# Estimates from a network trained on simulations for materials that may not exist

Q: What does ML-r²SCAN give for Mn5Pd2Cu [I4/mcm]?
A: The (ρλ)_max (worst transport axis) is 32.0 ×10⁻¹⁶ Ω m².

Task: estimate the ML-r²SCAN result for MgRhAuSn [I4̄m2].
Answer: (ρλ)_max (worst transport axis) 17.3 ×10⁻¹⁶ Ω m²

Task: estimate the ML-r²SCAN result for Y₃Mg₂Al₃Ag₁₆Pt₁₂ [P3̄1m].
Answer: (ρλ)_max (worst transport axis) 24.1 ×10⁻¹⁶ Ω m²

Task: estimate the ML-r²SCAN result for CaYRh2In4 [Amm2].
Answer: (ρλ)_max (worst transport axis) 20.2 ×10⁻¹⁶ Ω m²

Task: estimate the ML-r²SCAN result for YZn₃Sn₁₂Rh₂ [P3̄m1].
Answer: (ρλ)_max (worst transport axis) 28.4 ×10⁻¹⁶ Ω m²

Q: What does ML-r²SCAN give for LuAgBa [I4₁md]?
A: The (ρλ)_max (worst transport axis) is 36.5 ×10⁻¹⁶ Ω m².

Q: What does ML-r²SCAN give for MgFe₂V₉ [P4/mmm]?
A: The (ρλ)_max (worst transport axis) is 27.5 ×10⁻¹⁶ Ω m².

Task: estimate the ML-r²SCAN result for Ca₃AuZr₃Si₂ [P3m1].
Answer: (ρλ)_max (worst transport axis) 91 ×10⁻¹⁶ Ω m²

Task: estimate the ML-r²SCAN+rVV10 result for LaBi₂ [P2₁/c].
Answer: (ρλ)_max (worst transport axis) 259 ×10⁻¹⁶ Ω m²

Task: estimate the ML-r²SCAN result for Sr₄ZnGa₅Cu₂Pt [Immm].
Answer: (ρλ)_max (worst transport axis) 35.1 ×10⁻¹⁶ Ω m²

Task: estimate the ML-r²SCAN+U result for EuNb(AsB₄)₂ [C2/m].
Answer: (ρλ)_max (worst transport axis) 83 ×10⁻¹⁶ Ω m²

Task: estimate the ML-r²SCAN result for La₂Rh₄CuZn₃ [P4̄m2].
Answer: (ρλ)_max (worst transport axis) 31.4 ×10⁻¹⁶ Ω m²